zirconium nitride Zr10N13 [C2/m, No. 12] by ML-r2SCAN meta-GGA -> bulk modulus 201 GPa